DyRhZn(210) slab [Pnma, No. 62]
functional: ML-DFT (r2SCAN)
r2SCAN-calculated adsorption energy E_ads for NH3: -1.0 eV